Values estimated by a neural network for possibly hypothetical materials:

With ML-r2SCAN+rVV10, we obtain for P63/mmc Ru(0001) on Fm-3m Au(100), fit 2 (remark: this method failed a lab check) an ideal work of separation of 3.5 J/m^2.

Calculations on Cs$_6$KO [C2/c] with ML-r2SCAN yield a resistivity ρ at 300 K of 24 micro-ohm cm.

Calculations on Ta$_3$N$_5$ (001) with a BaMg$_2$Sb$_2$ (0001) overlayer with ML-r2SCAN+rVV10 with HSE06 band edges yield a valence band offset E$_v$(BaMg$_2$Sb$_2$) − E$_v$(Ta$_3$N$_5$) of 1.6 eV.

Calculations on amorphous Te76Mg24 oxynitride with 7% N with ML-r2SCAN (remark: a learned potential made the glass) yield a formation energy E$_f$ of -1.7 eV atom⁻¹.

With ML-r2SCAN, we obtain for Sc2HfTiIr4 [Immm] a bulk elastic modulus of 203 GPa.

Calculations on scandium at the zinc position in Zn$_2$WO$_4$ [C2/c] with ML-HSE06 (remark: further charges may be stable) yield a donor level (0/+) above E$_v$ of 1.1 eV.

Calculations on the (103) surface of Sc2InWN5 [P-4] (from the bulk band edges) with ML-HSE06 yield an IP of 5.3 eV.

With ML-r2SCAN, we obtain for the TiCuZn(100) surface [Pnma] an electron work function of 3.5 eV.

With ML-r2SCAN, we obtain for amorphous SiO2/HfO2 with an oxide layer of 50% V and 50% In, at 3.6×10¹⁴ cations/cm² (remark: a learned potential made the glass; this method failed a lab check; the HfO2 is largely crystalline) a ΔVt of -0.15 V.

With ML-r2SCAN, we obtain for CuHg$_2$ScS$_4$ [I$\bar{4}$] a hole effective mass of 1.9 m_0.

Calculations on the Hf$_2$As$_2$O$_7$(010) surface [C2/m] (from the bulk band edges) with ML-HSE06 yield an IP of 6.7 eV.

Calculations on β-Al0.25In0.25Ga1.5O3/β-Al0.5In0.5GaO3 on β-AlGaO3(001) with an ML model of a dielectric-dependent hybrid + spin-orbit coupling (remark: this method failed a lab check) yield a conduction band offset E$_c$(β-Al$_{0.5}$In$_{0.5}$GaO$_3$) − E$_c$(β-Al$_{0.25}$In$_{0.25}$Ga$_{1.5}$O$_3$) of -0.1 eV.

With ML-r2SCAN with HSE06's shift, we obtain for a-SiAlZrO$_x$N$_y$ (Si:Al:Zr = 64:29:7, O:N = 68:32) (remark: a learned potential made the glass; this method failed a lab check) a predicted E$_g$ (Tauc) of 4.3 eV.

With ML-r2SCAN, we obtain for Y$_4$Cu$_{12}$Ni$_3$Ge$_4$Rh [F$\bar{4}$3m] a bulk elastic modulus of 132 GPa.

Calculations on OIn$_2$ [Fm$\bar{3}$m] with ML-r2SCAN yield a resistivity ρ at 300 K of 22 micro-ohm cm.

Calculations on ScHfCr4 [F-43m] with ML-r2SCAN yield a predicted electronic band gap of 0.0 eV.